Estimated by a model fitted to DFT

When HfSi(210)/MoP(10-10) is calculated with surrogate r²SCAN+rVV10, the work of separation is 2.45 J/m². When Fm-3m Co(111) on F-43m TiPtGe(110) is calculated with surrogate r²SCAN+rVV10 (remark: this method failed a lab check: work of separation), the work of separation is 4.02 J/m².